Cr(110)–B-terminated Mo<sub>2</sub>B(001) (CuAl2 structure) interface; ML-r2SCAN+rVV10 (remark: this method failed a lab check); separation work 4.82 J m⁻²
Sn(100)–GaN(10−10) (wurtzite structure) interface; ML-r2SCAN+rVV10 (remark: this method failed a lab check); separation work 1.23 J m⁻²
Sn(100) on CaF2(110) (fluorite structure); ML-r2SCAN+rVV10 (remark: this method failed a lab check); separation work 0.33 J m⁻²
TiAl(101)–VC(110) (rock salt structure) interface; ML-r2SCAN+rVV10 (remark: this method failed a lab check); separation work 4.91 J m⁻²